Machine-learning estimates, not calculations

Task: estimate the estimated HSE result for B on Hf's site next to K on Hf's site in monoclinic HfO2 in P21/c (remark: shallow levels aren't counted).
Answer: transition level above valence band (-1/-2) 1.4 eV

Q: What does surrogate HSE give for the Cu-Li pair ($\mathrm{Cu_{i}}$–$\mathrm{Li_{Zn}}$) in ZnO?
A: The binding energy (positive if they attract) (Li_Zn(-1) + Cu_i(+1) → Li_Zn–Cu_i(0)) is 1.06 eV.

Task: estimate the estimated HSE result for the Cl-Cu pair ($\mathrm{Cl_{i}}$–$\mathrm{Cu_{C}}$) in 4H-SiC.
Answer: binding energy (positive if they attract) (Cu_C(-1) + Cl_i(+1) → Cu_C–Cl_i(0)) 1.75 eV

Q: What does surrogate HSE give for the Mn-Ga pair (MnGa–GaAs) in GaAs (remark: shallow levels aren't counted)?
A: The transition level above valence band (0/-1) is 0.5 eV.

Q: What does estimated HSE give for migration of the $\mathrm{Sn_{Si}}$–$\mathrm{V_{Si}}$ pair in Si (-2 charge state)?
A: The migration barrier is 1.63 eV.

Task: estimate the ML-predicted HSE result for Sc on Hf's site next to Si on Zr's site in HfZrO4 in Pc (an ordered alloy).
Answer: binding energy (positive if they attract) (Sc_Hf(0) + Si_Zr(+1) → Sc_Hf–Si_Zr(+1)) 0.36 eV

Q: What does ML-estimated HSE give for the vacancy-Se pair (VO–SeO) in low quartz (SiO$_{2}$) (remark: shallow levels aren't counted)?
A: The transition level above valence band (-1/-2) is 7.73 eV.

Q: What does ML-HSE give for interstitial In diffusion in rhombohedral LiTaO$_{3}$ in R3c (+3 charge state)?
A: The migration barrier is 2.11 eV.